# Neural-network predictions for possibly hypothetical materials (not first-principles results)

Formula	Symmetry	Case	Theory	Work function [eV]
Zr-Pd-Zn compound Zr₂PdZn	P2₁/m	(001) face	ML-r²SCAN	3.68
La-Sc-Ir compound La₃ScIr₈	R3m	(112̄0) face	ML-r²SCAN	3.83
PtTeSe₄(100) slab	C2/m	-	ML-r2SCAN+rVV10	5.34
Pt-Ga-In compound Pt₆GaIn	P4/mmm	(211) face	ML-r²SCAN	4.93